compound	method	remark	work of separation [J/m²]
Pb (111)/BeAl2O4 (100) (olivine type)	ML-r²SCAN+rVV10	this method failed a lab check	0.90